Estimated by a model fitted to DFT

crystal & functional & remark & work of separation [J/m2] \\
\hline
CuAl2-type W$_2$B(101) with a La(001) overlayer & ML-estimated r²SCAN+rVV10 & this method has passed no lab check, and failed one on pairs that react & 3.4 \\